1. CaMg3(P2O7)2 (P21/c): ML-DFT-r2SCAN zero point energy 95 meV/atom
2. BiV3O6 (P212121): ML-r2SCAN+U zero point energy 65.4 meV/atom
3. Pt3Th (Pnma): ML-DFT-r2SCAN zero point energy 17.6 meV/atom
4. BiF3 (P63/m): ML-DFT-r2SCAN zero point energy 40.3 meV/atom
5. La3CoScS7 (P63): ML-DFT-r2SCAN zero point energy 34.2 meV/atom
6. SrGeSe2 (Pnma): ML-r2SCAN+rVV10 zero point energy 22.8 meV/atom
7. KLi3Fe(C2S4)3 (C2/c): ML-r2SCAN+U zero point energy 67.2 meV/atom
8. TaCu2BAs4 (I-42m): ML-DFT-r2SCAN zero point energy 39.2 meV/atom
9. RbLi2Sb (Fm-3m): ML-r2SCAN+rVV10 zero point energy 32.5 meV/atom
10. Y3SiCd (Cmcm): ML-DFT-r2SCAN zero point energy 25.6 meV/atom
11. Ca2YV5O16 (P1): ML-DFT-r2SCAN zero point energy 73.6 meV/atom
12. GaTiO3 (P-31m): ML-r2SCAN+U zero point energy 70.7 meV/atom
13. Rb4Ho3Ge3O12Br (P-43n): ML-DFT-r2SCAN zero point energy 56.0 meV/atom
14. LaGaIrO6 (P-31c): ML-DFT-r2SCAN zero point energy 64.7 meV/atom
15. gamma-Li2BeSiO4: ML-DFT-r2SCAN zero point energy 97 meV/atom
16. Y3MgAlTe7 (Ibca): ML-r2SCAN+rVV10 zero point energy 23.2 meV/atom